1. Mg2 O19 Sr15 Ti1 (C2, No. 5): ML-DFT-r2SCAN clamped-ion permittivity ε_∞ computed with the r2SCAN functional 3.6
2. In1 La1 S3 (P21/m, No. 11): ML-r2SCAN and r2SCAN+rVV10 ε_inf 6.5
3. Y4Si3S12 (P21/c): ML-r2SCANh ε_inf 5.6
4. CsRbTl2Br8 (I-4): ML-DFT-r2SCAN ε_inf 3.4
5. Cd1 Cl3 Na1 (P63/mmc, No. 194): ML-r2SCAN and r2SCAN+rVV10 ε_inf 2.8
6. Ca3 F40 Hf8 Pb1 (Cm, No. 8): ML-PBE0 ε_inf 2.1
7. Au2 S4 Si1 Sr1 (I222, No. 23): ML-DFT-r2SCAN clamped-ion permittivity ε_∞ computed with the r2SCAN functional 6.1
8. Ba1 S4 Zn3 (I-42m, No. 121): ML-DFT-r2SCAN ε_inf 5.5
9. GeS2 (P-3m1): ML-DFT-r2SCAN clamped-ion permittivity ε_∞ computed with the r2SCAN functional 7.9
10. NaTaO3 (P-6m2): ML-B3LYP ε_inf 4.0
11. Be1 In1 P1 Te1 (Cc, No. 9): ML-DFT-HSE06 ε_inf 8
12. Ag2 Al1 Ga1 Se4 (I-4, No. 82): ML-DFT-r2SCAN ε_inf 6.9
13. F6 K3 N1 (C2/m, No. 12): ML-DFT-r2SCAN ε_inf 2.0
14. F6 Si1 Sr1 (R-3m, No. 166): ML-DFT-r2SCAN clamped-ion permittivity ε_∞ computed with the r2SCAN functional 2.2
15. Ba1 F6 Pd1 (P-1, No. 2): ML-r2SCAN+U and HSE06 ε_inf 2.8
16. In2HfO5 (Pnma): ML-DFT-r2SCAN ε_inf 4.8
17. La2 O3 (R-3c, No. 167): ML-HSE06, on the structure from r2SCAN high-frequency dielectric constant (HSE06) 3.9
18. F10 Mn2 Pb1 (C2, No. 5): ML-DFT-HSE06 ε_inf 2.7
19. Ge1 Li1 Se2 (C2/m, No. 12): ML-DFT-HSE06 ε_inf 6.6
20. B2 Ba2 Mg1 S6 (C2/m, No. 12): ML-DFT-r2SCAN ε_inf 4.7
21. Cu2 O4 Sc1 (I41/a, No. 88): ML-DFT-r2SCAN ε_inf 9
22. Fe1 O5 P1 V1 (C2/c, No. 15): ML-DFT-HSE06 ε_inf 3.9
23. Be1 Ge2 Mg1 N16 Sr2 (R3m, No. 160): ML-DFT-HSE06 ε_inf 3.6
24. Ba2 S5 Y2 (Cmce, No. 64): ML-DFT-HSE06 ε_inf 5.6